# A fitted model's guesses for possibly hypothetical materials (not calculations)

an ML model of a dielectric-dependent hybrid + spin-orbit coupling run on PbHf₀.₅Ti₀.₅O₃–YLuO₃ heterointerface on La₀.₅Bi₀.₅GaO₃(001) (remark: this method failed a lab check) finished: E_v(first layer) - E_v(second layer) = 0.48 eV
an ML model of a dielectric-dependent hybrid + spin-orbit coupling run on β-Ga₂O₃–β-Al₁.₂₅Ga₀.₇₅O₃ heterointerface on β-Al₀.₇₅In₀.₅Ga₀.₇₅O₃(001) (remark: this method failed a lab check) finished: E_v(first layer) - E_v(second layer) = 0.20 eV
an ML model of a dielectric-dependent hybrid + spin-orbit coupling run on CaHfO₃–La₀.₅Bi₀.₅ScO₃ heterointerface on CaZrO₃(001) (remark: this method failed a lab check) finished: E_v(first layer) - E_v(second layer) = -1.24 eV
an ML model of a dielectric-dependent hybrid + spin-orbit coupling run on LaScO3/BiAl0.5Y0.5O3 on Ba0.5Sr0.5TiO3(001) (remark: this method failed a lab check) finished: E_v(first layer) - E_v(second layer) = -0.57 eV
an ML model of a dielectric-dependent hybrid + spin-orbit coupling run on β-AlIn₀.₂₅Ga₀.₇₅O₃–β-In₀.₂₅Ga₁.₇₅O₃ heterointerface on β-Al₁.₂₅In₀.₅Ga₀.₂₅O₃(010) (remark: this method failed a lab check) finished: E_v(first layer) - E_v(second layer) = -0.05 eV
an ML model of a dielectric-dependent hybrid + spin-orbit coupling run on La₀.₅Bi₀.₅InO₃–BiSc₀.₂₅Lu₀.₇₅O₃ heterointerface on Ba₀.₅Sr₀.₅ZrO₃(001) (remark: this method failed a lab check) finished: E_v(first layer) - E_v(second layer) = -0.19 eV
an ML model of a dielectric-dependent hybrid + spin-orbit coupling run on β-AlGaO3/β-Al1.5In0.5O3 on β-In0.25Ga1.75O3(010) (remark: this method failed a lab check) finished: E_v(first layer) - E_v(second layer) = 0.26 eV
an ML model of a dielectric-dependent hybrid + spin-orbit coupling run on KTa₀.₂₅Nb₀.₇₅O₃–BiAl₀.₂₅Sc₀.₇₅O₃ heterointerface on PbZrO₃(001) (remark: this method failed a lab check) finished: E_v(first layer) - E_v(second layer) = -0.28 eV